Estimates, from a fitted model

For each compound: ML-estimated refractive index n; ML-estimated bulk modulus [GPa]; ML-estimated formation energy [eV/atom]
Bi2NiSi4O12 is 1.8 69 -2.40
GaS0.67Se0.33 is 2.7 33.3 -1.01
BeScSiO4(OH) is 1.8 131 -3.03
Rb3GeI2Cl3 is 1.9 13.6 -1.57
GdVTeO6 is 2.1 83 -2.46
GeH2 is 2.1 10.3 0.15
BaLi2Sb2O7 is 1.9 91 -2.19
Zn1.007Te0.945Sb0.0461As0.0029 is 2.9 49.1 -0.58